We used a machine-learned model to estimate what the named method would give for every value below; these are not calculations or measurements. Some random noise has been added.

The table lists the ML-HSE06 interstitial binding energy (relative to the existing neutral cluster and a distant neutral interstitial, positive if bound) for the complex formed when an extra Mo atom between lattice sites joins a vacant site bordered by two S in substitutional positions in germanium as 2.24 eV.
Checked the ML-HSE06 binding energy (cost of moving the two defects far apart, all species neutral) for Al occupying one Ge site in the first coordination shell of Si occupying one Ge site in germanium and got 0.3 eV.
With ML-HSE06, the total vacancy-dopant binding energy for a vacant site bordered by one Al and one C in substitutional positions in Ge (Fd-3m) (remark: all defects neutral) is 0.6 eV.
Next is a vacancy decorated with three Be and one Ga on adjacent substitutional sites in Ge, where ML-HSE06 puts the total complex binding energy (summed formation energies of the neutral constituents minus that of the neutral cluster) at 2.5 eV.
If ML-HSE06 is used for a vacancy whose nearest neighbours include one Sn and one Se in silicon, the resulting total complex binding energy (summed formation energies of the neutral constituents minus that of the neutral cluster) is 3.7 eV.
For interstitial Ag trapped by the vacancy-dopant cluster Bi4V in silicon, the capture energy (drop in energy on adding one neutral interstitial to the neutral cluster) at the ML-HSE06 level of theory is 0.7 eV.
The entry for substitutional B on the Ge site and Cu on the Ge sublattice side by side in SiGe records the ML-HSE06 pair dissociation energy (energy needed to split the neutral pair into isolated neutral defects) as 0.4 eV.
Question: For silicon with As on the Si sublattice sitting right next to Hf on the Si sublattice (remark: all defects neutral), what is the binding energy in ML-HSE06? Answer: about 0.9 eV.
For the binding energy (drop in energy from two distant neutral defects to one neutral pair) of the 1NN complex of interstitial Zr with the P-on-Ge substitution in Ge (Fd-3m), ML-HSE06 yields 0.9 eV.
For an extra Zr atom between lattice sites trapped by a dopant-vacancy complex of composition Se4V in Si, the ML-HSE06 neutral-interstitial binding energy is 1.1 eV.
Density functional theory with ML-HSE06 puts the total binding energy (fully separated minus clustered, neutral charge states throughout) for a vacancy decorated with two Ga and one S on adjacent substitutional sites in Si at 5.56 eV.
System: a defect pair in silicon with interstitial Cr next to Ru on a host lattice site; functional: ML-HSE06; defect-pair binding energy (all species neutral, positive for attraction): about 1.7 eV.
This section concerns an interstitial Co atom with an interstitial Na atom as its nearest neighbour in Ge (Fd-3m), whose binding energy (separated minus paired, all defects neutral) in ML-HSE06 is 1.2 eV.
Question: For silicon containing an extra Nb atom between lattice sites and an extra vanadium atom between lattice sites as nearest neighbours, what is the binding energy (energy released when two neutral defects form a neutral pair) in ML-HSE06? Answer: 1.1 eV.
